Be2 Hg1 Mg1 Te4 (space group I-42m, no. 121), (102) surface
functional: ML-r2SCAN+rVV10
E_surf: 0.43 J m-2

Nb3Ge (111) grown on ZrB2 (0001)
functional: ML-r2SCAN+rVV10
remark: this method failed a lab check
W_sep: 5.26 J m-2